Estimates, from a fitted model

Columns: ML-estimated formation energy [eV atom⁻¹]; ML-estimated room-temperature thermal conductivity [W/(cm K)]
Ba5Nb2O10: -3.13 0.0143
BaPb5: -0.34 0.094
IrSc2: -0.80 0.121
YFe9Co: -0.04 0.172
TiPb: -0.19 0.0484
In7Co3: -0.06 0.118
Al5F9: -3.12 0.0420
GeO: -1.41 0.064
Al2SbFe: -0.19 0.101
NdAl3H12: -0.17 0.0421
Cs3YBr6: -2.19 0.0052
AgCo: 0.25 0.499
Al6ReO12: -3.03 0.072
FeSi3ClO7: -2.65 0.0426
Ge5Rh: -0.20 0.109
PdNF (Pmn21): -0.43 0.102